the Fm-3m KH(110)/Pnma CaH2(001) heterointerface was studied in ML-r²SCAN+rVV10 with HSE06 band edges, where its VBO (film − the substrate) equals -0.39 eV.
Within ML-r²SCAN+rVV10 with HSE06 band edges, the C2/c Li3TaO4(001)/F-43m CuI(100) heterointerface is found to have a VBO (film − the substrate) of -3.17 eV.
Within ML-r²SCAN+rVV10 with HSE06 band edges, the Cmcm BaZnOS(010)/I41/amd CaCrO4(101) heterointerface is found to have a VBO (film − the substrate) of 1.98 eV.
the P-3m1 SrMg2Bi2(0001)/P42/mnm MgF2(101) heterointerface, fit 2 was studied in ML-r²SCAN+rVV10 with HSE06 band edges, where its VBO (film − the substrate) equals 7.04 eV.
the I-42d MgGeP2(100)/Ima2 Zn2Al2O5(010) heterointerface was studied in ML-r²SCAN+rVV10 with HSE06 band edges, where its VBO (film − the substrate) equals 2.34 eV.
Within ML-r²SCAN+rVV10 with HSE06 band edges, the Cmcm Ta3N5(110)/P42/mbc SeO2(100) heterointerface is found to have a VBO (film − the substrate) of 2.47 eV.
the I-42d ZnSnP2(110)/P4/nmm SrHCl(001) heterointerface was studied in ML-r²SCAN+rVV10 with HSE06 band edges, where its VBO (film − the substrate) equals 1.49 eV.
Within ML-r²SCAN+rVV10 with HSE06 band edges, the Cmc21 Cs2S3(110)/Pmn21 Ag3PS4(010) heterointerface is found to have a VBO (film − the substrate) of 0.89 eV.